ML-r²SCAN+U predicts that CoAg₂SrF₆ (space group Pmm2, no. 25) has a bulk modulus of 70 GPa. ML-DFT-PBEsol predicts that UBC (space group Pnnm) has a bulk modulus of 222 GPa. ML-r²SCAN+rVV10 gives PaSr₂N₃ (space group C2/c, no. 15) a bulk modulus of 107 GPa. ML-DFT (r2SCAN) gives LaZnSiPd₃ (space group Pmm2, no. 25) a bulk modulus of 121 GPa.